Machine-learning estimates, not calculations

When cubic LaH2(111) grown on trigonal Ta2N(0001) is calculated with surrogate r²SCAN+rVV10, the work of separation is 2.49 J/m2.